Surrogate-model predictions for real and hypothetical materials:

Within ML-r²SCAN, Ba$_{5}$GeO$_{4}$Cl$_{6}$ in C2/c, no. 15 is found to have an energy separation to the next conduction band of 0.4 eV.